Machine-learning estimates for real and hypothetical materials (not simulated directly):

formula & space group & functional & result \\
\hline
Ac$_2$C$_{10}$Li$_{12}$O$_{14}$ & P-1, #2 & ML-r²SCAN+rVV10 & vib. free energy (1000 K) -150 meV/atom \\
Ti2NiP & Amm2 & ML-DFT-r2SCAN & λ at the reflectance dip 535 nm \\